MoNiAg2 (P4/nmm) | ML-DFT-r2SCAN | intraband plasma frequency: 5.3 eV
Hf15AsO32 (P1) | ML-r²SCAN, quasi-harmonic to first order | direction-averaged linear expansion coefficient α_L(300 K) computed with the r2SCAN functional: 6 10⁻⁶/K
CdBe4S5 (Pnma) | ML-r²SCAN and r²SCAN+rVV10 | ε_∞: 5.1
triclinic Cd2Sb2Se7 (P-1, #2) | ML-DFT-r2SCAN | low-frequency dielectric constant: 15
monoclinic Na3ScBr4Cl2 (C2, #5) | ML-DFT-r2SCAN | electron effective mass: 9 m_0
interface of InGaN (18.75% In) with AlN on ZnO(0001) | ML-HSE06 + spin-orbit coupling (remark: this method failed a lab check) | valence band offset E_v(first layer) − E_v(second layer): 0.6 eV
triclinic C10H17N3O5 (P-1, #2), V_H defect, Δμ at the growth limit of lowest defect ΔH_f | ML-r²SCAN with HSE06 band edges (remark: further charges may be stable) | formation energy for E_F in the middle of the band gap: 1.4 eV
Al (Fm-3m), (110) surface | ML-DFT-r2SCAN | WF: 4.1 eV
interface of GaAsSb (31.25% Sb) with In0.5Ga0.5As0.8125P0.1875 on In0.375Al0.625As(001) | ML-HSE06 + spin-orbit coupling (remark: this method failed a lab check) | valence band offset E_v(first layer) − E_v(second layer): 0.4 eV
triclinic NiGa(BO3)2 (P-1, #2), 300 K | ML-r²SCAN+U | lattice thermal conductivity without isotope scattering: 16 W m⁻¹ K⁻¹
tetragonal AlCr4Te4 (I4/m, #87), neutral V_Cr defect, Cr-rich | ML-DFT-r2SCAN | E_f: 0.2 eV
orthorhombic FeAs4 (C2221, #20), V_As defect | ML-r²SCAN+rVV10 with HSE06 band edges (remark: further charges may be stable) | charge-state transition level (+/0) referenced to the VBM: 0.6 eV
hexagonal Ca3Mg2Ag3SnPd3 (P63/mcm, #193) | ML-DFT-r2SCAN | compression modulus: 65 GPa
a-Zr56Mg25Ti19 | ML-DFT-r2SCAN (remark: a learned potential made the glass) | ΔE_form: 0.2 eV per atom
rhombohedral Sr6CaZr(InO3)6 (R-3, #148), Ca_Sr–Sr_Ca double antisite, charge: 0 | ML-DFT-r2SCAN | close anti-site pair energy: 0.2 eV
monoclinic K2Mn2Cu2H3Se3(001) (P21/m, #11) | ML-DFT-r2SCAN | surface energy σ: 0.3 J/m2
non-crystalline Al2O3–Ta2O5–SiO2 (42.1 mol% Al2O3, 23.1 mol% Ta2O5, 34.7 mol% SiO2) | ML-DFT-r2SCAN (remark: a learned potential made the glass) | predicted E_g including tail states: 3.8 eV
trigonal AlW2O6(10-10) (P321, #150) | ML-RPBE | RPBE-calculated chlorine adsorption energy ΔE_Cl*: -1.6 eV
CoPtSnO6 (P42nm) | ML-r²SCAN+U | compression modulus: 213 GPa
hexagonal Sr4NiGe3O13 (P63, #173) | ML-DFT-r2SCAN | shear modulus: 37 GPa
amorphous HfO2 with an Ir3Zr metal gate | ML-DFT-r2SCAN (remark: a learned potential made the glass; this method failed a lab check) | effective gate work function φ_m,eff: 4.3 eV
K5Rb15In4Se16 (P3121) | ML-r²SCAN and r²SCAN+rVV10 | low-frequency dielectric constant: 7
NaTaO3 (001)/Ag (001) interface | ML-r²SCAN+rVV10 with HSE06 band edges | n-type Schottky barrier height: 0.2 eV
CuGa3P2Te2 (P21/m) | ML-r²SCANh (remark: without LO-TO splitting) | maximum zone-center phonon frequency (no LO-TO splitting): 367 cm^-1